Provenance: each value below was estimated by a machine-learned model emulating the named method, and none was calculated or measured. Some random noise has been added.

In the surrogate r2SCAN description of Ca5Ge3 on Si(110) with one N atom in place of a host Si atom at the interface (remark: an idealized interface), the bulk-to-interface segregation energy is -3.27 eV.
Surrogate r2SCAN puts the segregation energy (negative when the best interface site is more stable than a site inside the semiconductor) for one Al atom in an interstitial position in the interfacial region of Yb/Si(001) (remark: an idealized interface) at -3.00 eV.
Turning to an interstitial B atom at the interface of Y2Zr2O7 on Si3Ge(001) (remark: an idealized interface; a learned potential made the glass), the surrogate r2SCAN segregation energy (final minus initial energy as the dopant leaves the semiconductor interior for the best interface site) amounts to -4.0 eV.
In this work, the dopant segregation energy (best interface site relative to the semiconductor interior, negative if the interface is preferred) for substitutional Ge on the Si site at the Si(110) face beneath a layer of IrSi (remark: an idealized interface) at the surrogate r2SCAN level is 0.0 eV.
Surrogate r2SCAN predicts the segregation energy per dopant atom for an interface between TiO2 and Ge(001) containing interstitial Ag (remark: an idealized interface; a learned potential made the glass) to be -2.11 eV.
Turning to Al substituting for Si at the junction of YRh5 and Si(110) (remark: an idealized interface), the surrogate r2SCAN interface segregation energy (referenced to the dopant inside the semiconductor, negative if the best interface site attracts it) amounts to about -2.07 eV.
For a substitutional S atom located at the Ge(110)/Rh boundary (remark: an idealized interface), we find the surrogate r2SCAN interfacial dopant segregation energy to be -2.8 eV.
Note on Al occupying one Si site at the boundary between Si(111) and a film of Hf5Ge3 (remark: an idealized interface): interface segregation energy with surrogate r2SCAN is -1.4 eV.
Modelling the Ag_i defect placed at the Dy0.9Si0.1O1.55-on-SiGe(001) interface (remark: an idealized interface; a learned potential made the glass) with surrogate r2SCAN, one finds that the segregation energy (minimum dopant energy over interface sites minus its energy within the semiconductor) is -1.8 eV.
Evaluating the segregation energy per atom (most stable interface position minus a position inside the semiconductor) for Te on the Si sublattice at the boundary between Si(001) and a film of YH2 (remark: an idealized interface) with surrogate r2SCAN gives about -2.1 eV.
We report the surrogate r2SCAN minimum segregation energy (interface minus semiconductor interior, at the most favourable site) for substitutional N at the boundary between Si(111) and a film of VIr3 (remark: an idealized interface) as -2.5 eV.
This section concerns substitutional Al at the interface of Ge(001) with an overlayer of Tm0.9Zn0.1O1.45 (remark: an idealized interface; a learned potential made the glass), whose interfacial dopant segregation energy in surrogate r2SCAN is about -3.53 eV.
The surrogate r2SCAN data give the interface segregation energy for AuZn on Ge(001) with interstitial O at the interface (remark: an idealized interface) as -1.1 eV.
The surrogate r2SCAN number for the interface segregation energy (referenced to the dopant inside the semiconductor, negative if the best interface site attracts it) of the Hf interstitial at the boundary between Si(001) and a film of Hf5Ge3 (Mn5Si3 type) (remark: an idealized interface) is -3.0 eV.
System: an extra Ni atom between lattice sites at the CuSe2/Ge(111) interface (remark: an idealized interface); functional: surrogate r2SCAN; interface segregation energy: -0.4 eV.
Surrogate r2SCAN | Al at an interstitial site located at the Ge(001)/Ga boundary (remark: an idealized interface) | interface segregation energy (lowest-energy interface site minus semiconductor bulk site) | -2.7 eV
